Rough figures, taken from calculations and perturbed at random.

Within the approximate DFT-r2SCAN approximation, the activation barrier for 3D migration (upper bound) for migration of the nitrogen interstitial in rutile SnO2 (singly positive, unpaired electrons: 2) (remark: If the spin changes on the way, to 0 unpaired electrons, the barrier in r2SCAN could be as low as 1.06 eV; If the spin changes on the way, to 0 unpaired electrons, the barrier in HSE06 could be as low as 1.03 eV) takes the value 1.93 eV.
Method: approximate DFT-HSE06; property: association energy for neutral defects (energy released on pairing); structure: a fluorine–vacancy defect pair (F_{i}–Vac_{Si}) in 4H-SiC (P6_3mc, #186) (remark: v_Si–F_i can rearrange into a lower defect; v_Si can rearrange into a lower defect); value: 5.40 eV.
Question: For Rh in the W matrix (T = 500 K), what is the grain boundary segregation energy for the lowest-energy site in approximate DFT-r2SCAN? Answer: -1.99 eV.
The approximate DFT-r2SCAN result for the grain boundary segregation energy for the lowest-energy site of W in Ni at 700 K is -0.02 eV.
The table lists the approximate PBE0 association energy for Li_{Zn}[0] + Si_{Ga}[+] ⇌ (Li_{Zn}-Si_{Ga})[+] (energy released on pairing) for a silicon–lithium defect pair (Si_{Ga}–Li_{Zn}) in InGaZnO4 (P2/m, #10, ordered alloy) as 0.24 eV.
Turning to Ge migration by the vacancy mechanism in GaP (F-43m, zinc-blende, on Ga's site, paired with a vacancy of Ga, charge -2), the approximate DFT-r2SCAN highest TS energy among impurity hops amounts to about 2.96 eV.
The short answer is that the approximate DFT-HSE06 metastable (2-/3-) defect level above the top of the valence band for Mg on Hf's site next to N on O's site in HfZrO4 (Pc, an ordered alloy) is about 2.5 eV.
